interface of AlGaN (Al content 56.25%) with InAlN (In content 25%), pseudomorphic on GaN(10−10) by ML-HSE06 + SOC (remark: this method failed a lab check) => electron barrier from the first layer into the second -0.54 eV